# Values estimated by a neural network for known or invented materials (not first-principles results)

According to ML-HSE06 + spin-orbit coupling, an In0.75Al0.25As0.3125P0.125Sb0.5625/Hg0.3125Mg0.6875Se0.1875Te0.8125 heterostructure grown on Zn0.125Cd0.875Te(001) (remark: this method failed a lab check) has a valence-band edge of In0.75Al0.25As0.3125P0.125Sb0.5625 above that of Hg0.3125Mg0.6875Se0.1875Te0.8125 of 0.76 eV.

According to ML-HSE06 + spin-orbit coupling, an In0.4375Al0.4375Ga0.125P0.625Sb0.375/Al0.5625Ga0.4375As0.4375Sb0.5625 heterostructure grown on Si0.5Ge0.5(001) (remark: this method failed a lab check) has a valence-band edge of In0.4375Al0.4375Ga0.125P0.625Sb0.375 above that of Al0.5625Ga0.4375As0.4375Sb0.5625 of -0.21 eV.

According to ML-HSE06 + spin-orbit coupling, In0.0625Al0.9375As/In0.9375Ga0.0625As0.4375P0.5625 on InP(001) (remark: this method failed a lab check) has a valence-band edge of In0.0625Al0.9375As above that of In0.9375Ga0.0625As0.4375P0.5625 of -0.17 eV.

According to ML-HSE06 + spin-orbit coupling, an Al0.875Ga0.125P0.6875Sb0.3125/Hg0.125Cd0.875S0.9375Se0.0625 heterostructure grown on GaAs(001) (remark: this method failed a lab check) has a valence-band edge of Al0.875Ga0.125P0.6875Sb0.3125 above that of Hg0.125Cd0.875S0.9375Se0.0625 of 1.15 eV.

According to ML-HSE06 + spin-orbit coupling, In0.3125Al0.6875As0.375P0.625/In0.375Ga0.625P on GaAs(001) (remark: this method failed a lab check) has a valence-band edge of In0.3125Al0.6875As0.375P0.625 above that of In0.375Ga0.625P of -0.16 eV.

According to ML-HSE06 + spin-orbit coupling, a HgxZn1−xS (x = 0.5625)/AlAs1−xPx (x = 0.3125) heterostructure grown on MgS(001) (remark: this method failed a lab check) has a valence-band edge of Hg0.5625Zn0.4375S above that of AlAs0.6875P0.3125 of -0.41 eV.

According to ML-HSE06 + spin-orbit coupling, an InAs1−xSbx (x = 0.125)/Al0.6875Ga0.3125As0.25Sb0.75 heterostructure grown on GaSb(001) (remark: this method failed a lab check) has a valence-band edge of InAs0.875Sb0.125 above that of Al0.6875Ga0.3125As0.25Sb0.75 of -0.10 eV.

According to ML-HSE06 + spin-orbit coupling, AlSb/Al0.0625Ga0.9375Sb on Al0.125Ga0.875Sb(001) (remark: this method failed a lab check) has a valence-band edge of AlSb above that of Al0.0625Ga0.9375Sb of -0.43 eV.